Calculated results with some random noise added

Calculations on a single Na interstitial immediately neighbouring the Hf_Si substitutional defect in quartz (SiO2) (space group P3221) with approximate HSE06 yield a binding energy (positive if they attract) (between neutral defects) of 0.55 eV. With approximate HSE06, we obtain for a Zr atom occupying an Al site beside Y in place of one Al atom in wurtzite AlN a binding energy (positive if they attract) (Y_Al(0) + Zr_Al(0) → Y_Al–Zr_Al(0)) of -0.29 eV. Calculations on substitutional B on the Si site as a nearest neighbour of one S atom in place of a host C atom in 4H-SiC with approximate HSE06 yield a binding energy with pair and constituents neutral of 4.38 eV.